# A fitted model's guesses

Sn(100) in contact with NaTaO$_3$(001)
functional: ML-r2SCAN+rVV10 with HSE06 band edges
electron injection barrier: 0.07 eV

RbHoO$_2$(10$\bar{1}$4) slab (space group R$\bar{3}$m, no. 166), from the bulk band edges
functional: ML-r2SCAN+rVV10
remark: 4f levels left out
valence band maximum below the vacuum level: 4.00 eV

Si5Sb4 (space group P63/mcm), (10-11) surface
functional: ML-r²SCAN
work function: 4.58 eV

Al$_2$WAu(010) slab (space group Pmmn, no. 59)
functional: ML-r²SCAN
work function: 4.61 eV